Output of a DFT surrogate for known or invented materials

ML-HSE06 predicts that F₈NbRb₃ in P6₃mc has an estimated band gap of 4.66 eV.

an ML model of a learned potential predicts that glassy Se₀.₅₆As₀.₃₄Ge₀.₁ has a density of 4.16 g/cm³.

ML-r2SCAN predicts that a neutral N vacancy in MnN₄VZn₂ in I4̄2m (N-rich) has a defect formation energy of 1.36 eV.

ML-r2SCAN+rVV10 predicts that cubic PbTiO₃(110)/As₂Te₃(100) (remark: this method failed a lab check) has a work of separation of 0.34 J/m².

ML-G0W0 with spin-orbit coupling gives HgK₂Te in Fm3̄m an estimated band gap of 2.56 eV.

ML-r2SCAN gives crystalline Ru₃Os on an amorphous HfSiO₄ substrate, interfacial oxygen 7 nm⁻² (remark: a learned potential made the glass) a unrelaxed work of separation of 0.75 J/m².

ML-r2SCAN gives the Fe₇Mo₄Ta(0001) surface in P3̄m1 a work function of 4.25 eV.

ML-r2SCAN+rVV10 gives a neutral Si vacancy in Ca2Pd2Si in C2/c (Si-rich) a defect formation energy of 2.40 eV.

an ML model of a dielectric-dependent hybrid + SOC gives LaSc0.5Lu0.5O3/LaScO3 on BiScO3(001) (remark: this method failed a lab check) an electron barrier from the first layer into the second of -0.42 eV.

ML-r2SCAN predicts that the BaN₃Zr₂(130) surface in Cmcm has a work function of 2.03 eV.

ML-r2SCAN+rVV10 with HSE06 band edges gives C2/m CuAl(10-1) on R-3m CuAlO2(01-12) (remark: this method failed a lab check) an electron barrier of 1.29 eV.

ML-r2SCAN with HSE06 band edges predicts that ErSb on top of AlGaN₂(0001̄) (remark: this method failed a lab check; 4f levels left out) has an electron barrier of 1.75 eV.